orthorhombic VIn₃Pt₈O₈ (space group #64); ML-DFT (r2SCAN); estimated band gap with spin-orbit coupling: 0.01 eV
CoAl(110)/delafossite-structured PtCoO₂(11−20) interface; ML-r2SCAN+rVV10; spacing: 1.73 Å
monoclinic LaYNi₂O₅ (space group #14), at 300 kelvin; ML-r2SCAN+U; frequency below which heat is carried (50%): 55.3 cm-1
orthorhombic Sc₃Mg₂Sn (space group #65); ML-DFT (r2SCAN); cohesive energy: 3.43 eV/atom
C9H8IN3O (space group P-1); ML-r2SCAN + spin-orbit coupling; conduction spin splitting coefficient α: 0.0000 eV Å
orthorhombic C₉H₂₀N₄ (space group #36); ML-r2SCAN+rVV10 shifted to the HSE06 gap; onset of direct absorption at 10 per μm: 6.77 eV
monoclinic lithium gallium nitride (space group #14), Gaᵢ, under the most favorable growth conditions for the defect; ML-r2SCAN with HSE06 band edges (remark: further charges may be stable); formation energy with Fermi level at valence band top (charge +2): 1.26 eV
tetragonal Tb₂BiO₂ (space group #139); ML-DFT (r2SCAN); reflectance (650 nm): 65.7 %
rhombohedral lithium tellurate (space group #148); ML-DFT (r2SCAN); distance to the next conduction band: 0.96 eV
orthorhombic SrSb₂O₄ (space group #62), neutral V_O; ML-DFT (r2SCAN); change of the net moment by a vacancy: 0.000 μB
tetragonal Li₃BeCl₅ (space group #140); ML-r2SCAN+rVV10 shifted to the HSE06 gap; onset of direct absorption at 1 per μm: 7.54 eV
cubic CeHg (space group #221); ML-DFT (r2SCAN); mean interband ε2 from 800 to 2500 nm: 39.6